Estimates, from a fitted model

# ML-estimated bulk modulus B [GPa]; ML-estimated hardness [GPa]
Ni0.85Ba0.15: 111, 3.78
Ba4Ni2Te2H2S13: 31.7, 2.18
Tb2Zr2O7: 170, 12.7
NbTaV: 193, 4.51
Te(FeO2)2: 74, 4.32
GaH: 23.9, 2.45
ErFe0.73Cr0.27O3: 185, 9.7
ZrSiRu2: 231, 10.2
Re3O: 352, 11.4
OsC: 369, 20.0
TiPtAuW: 234, 4.39
Mo10O29: 49.5, 5.3
Mg0.25Cd0.75Ti2O5 (Cmcm, orthorhombic): 159, 7.5
CsLuSiO4: 79, 6.4
NaPt3O3 (Fddd, orthorhombic): 165, 6.5
ZrSiAs: 127, 8.9